# Machine-learning estimates for real and hypothetical materials (not first-principles results)

ML-r²SCAN run on LaZr7Zn7Rh12S (space group #10) finished: VLT (10 nm film) = 25 %
ML-r²SCAN run on Sc8Nb2CrN9 (space group #166) finished: VLT (10 nm film) = 52 %
ML-r²SCAN run on HfAlPd4 (space group C2/m) finished: VLT (10 nm film) = 32 %
ML-r²SCAN run on Co2Ni2Be (space group #69) finished: VLT (10 nm film) = 21 %
ML-r²SCAN run on N6Pt5Cu (space group #65) finished: VLT (10 nm film) = 31 %
ML-r²SCAN run on Ti2Al4Au3 (space group #164) finished: VLT (10 nm film) = 26 %
ML-r2SCAN+rVV10 run on AcZrCdBi4 (space group #12) finished: VLT (10 nm film) = 18 %
ML-r²SCAN run on ZrMgCu (space group #86) finished: VLT (10 nm film) = 23 %